Neural-network predictions for possibly hypothetical materials (not simulated directly)

We ran ML-HSE06 with spin–orbit coupling on the ZnO/InGaN (In content 18.75%) heterojunction (substrate: Cd0.24Zn0.76O(10−10)) (remark: this method failed a lab check) and found that its hole barrier from the first layer into the second is -0.11 eV.

We ran ML-HSE06 with spin–orbit coupling on the InGaAs (In content 37.5%)/Zn0.125Cd0.875S0.625Se0.375 heterojunction (substrate: In0.2Ga0.8As(001)) (remark: this method failed a lab check) and found that its hole barrier from the first layer into the second is 1.12 eV.

When the InGaAs (In content 31.25%)/InGaP (In content 18.75%) heterojunction (substrate: GaAs(001)) is calculated with ML-HSE06 with spin–orbit coupling (remark: this method failed a lab check), the hole barrier from the first layer into the second is 0.49 eV.

When In0.875Al0.125As/In0.25Al0.75Sb on AlAs0.125Sb0.875(001) is calculated with ML-HSE06 with spin–orbit coupling (remark: this method failed a lab check), the hole barrier from the first layer into the second is -0.43 eV.

We ran ML-HSE06 with spin–orbit coupling on the Zn0.375Mg0.625S0.9375Te0.0625/HgZnS (Hg content 37.5%) heterojunction (substrate: GaAs(001)) (remark: this method failed a lab check) and found that its hole barrier from the first layer into the second is -0.24 eV.

When the AlGaAs (Al content 12.5%)/SiGe (Ge content 46.875%) heterojunction (substrate: Ge(110)) is calculated with ML-HSE06 with spin–orbit coupling (remark: this method failed a lab check), the hole barrier from the first layer into the second is -0.29 eV.

We ran ML-HSE06 with spin–orbit coupling on Cd0.5625Mg0.4375Te/CdSe0.0625Te0.9375 on Zn0.375Cd0.625Te(001) (remark: this method failed a lab check) and found that its hole barrier from the first layer into the second is -0.29 eV.

When the InGaAs (In content 75%)/AlGaSb (Al content 6.25%) heterojunction (substrate: InP(001)) is calculated with ML-HSE06 with spin–orbit coupling (remark: this method failed a lab check), the hole barrier from the first layer into the second is -0.75 eV.